Estimates, from a fitted model

At ambient conditions the ML-estimated atomic volume Ω of BaRu6O10 is 11.36 Å³.

Moreover, KSi2Au4 has an ML-estimated average volume per atom of 19.07 Å³/atom.